Estimates, from a fitted model

# ML-estimated unit-cell parameter a [nm]; ML-estimated bulk modulus B [GPa]; ML-estimated volume per atom V₀ [Å³/atom]
P4/nmm LiCsTe, 0.4986, 17.0, 35.1
I4/mmm ScNi2As2, 0.3846, 118, 14.76
Fd-3m MgCr1.8Rh0.2O4, 0.848, 188, 10.40
F-43m ScSbRh, 0.655, 121, 19.16
P-3m1 LaAl0.32Ru1.68Ge2, 0.5542, 119, 18.48
R3m Sr3LiCd3Au3O9F4, 0.4972, 88, 14.61
Fd-3m PtTiY2O7, 0.996, 189, 11.84
I4/mcm OsNi2, 0.3730, 280, 11.97
P6/mmm YbB5, 0.4128, 165, 9.97
R-3c ZnCs2C4N4, 1.320, 15.8, 24.5
I4/mmm GdFe10Mo2, 0.777, 163, 13.41
I4/mmm HgBa2O3F, 0.4118, 67, 18.63
P-62m Pr6FeSe2, 0.914, 52, 27.5
F-43m YHgAgSe3, 0.756, 52, 25.0
P6/mmm AlRh6TmGe5, 0.633, 179, 15.40
R-3 Mg0.977Al0.043Si0.882Ge0.098O3, 0.772, 181, 9.73
R-3m Te4GeGa2, 0.787, 28.6, 29.8
Fd-3m HgAl2O4, 0.864, 190, 10.57
P63/mmc PbSi3, 0.4359, 70, 23.5
Pa-3 CrCsSe2O6, 0.764, 35.4, 16.15
R-3m Tl3GeF6, 0.930, 26.8, 18.95
I4/mmm Al3Zr0.64Sc0.36, 0.4153, 96, 17.40
P-3m1 AgRh2Se3.02Te0.98, 0.816, 80, 20.7
I4/mmm Ru2Bi2Ce, 0.4677, 88, 22.4